Calculated results with some random noise added

ordered Hf0.5Zr0.5O2 (Pc), C substitutional on O paired with a F substitutional on O (C_O–F_O), an ordered alloy by approximate HSE06 (remark: the host may rearrange around C_O–F_O(+7); C_O–F_O(+7) may not be converged; the host may rearrange around C_O(+6); C_O(+6) may not be converged) → binding energy (> 0 is attractive) for Fermi level at the host's own trapped hole's level -0.86 eV
β-Ga2O3 (C2/m), S substitutional on O paired with a Sn substitutional on Ga (S_O–Sn_Ga) by approximate HSE06 → binding energy (> 0 is attractive) for Fermi level at the conduction band minimum -0.16 eV
cubic Y2O3 (Ia-3), N on O's site next to interstitial H by approximate HSE06 → binding energy (> 0 is attractive) for N_O²⁺ + H_i⁺ -> (N_O-H_i)³⁺ -0.44 eV
indium gallium zinc oxide (InGaZnO4) (P2/m), Al substitutional on Zn paired with a Mg substitutional on Zn (Al_Zn–Mg_Zn), an ordered alloy by approximate HSE06 → binding energy (> 0 is attractive) for neutral defects -0.07 eV
monoclinic ZrO2, Hf substitutional on Zr paired with an O vacancy (Hf_Zr–V_O) by approximate HSE06 → binding energy (> 0 is attractive) for neutral defects 0.1 eV
rock-salt TiC (Fm-3m), vacancy-mediated Au diffusion on the Ti sublattice by approximate r2SCAN (remark: The search reached its limit of time before it had tried every likely hop, so a lower path is likelier than usual; The C atoms round a vacancy of Ti can bond to each other in many ways, of which a search meets only some) → migration barrier in all three dimensions 6.39 eV
sapphire (Al2O3), N substitutional on O paired with an Y substitutional on Al (N_O–Y_Al) by approximate HSE06 → (+/0) donor level above the valence band 1.86 eV
monoclinic HfO2, N substitutional on O paired with a Li interstitial defect (N_O–Li_i) by approximate HSE06 (remark: N_O–Li_i(+6) may not be converged; N_O–Li_i(+5) may not be converged) → (6+/5+) transition level above the valence band 0.13 eV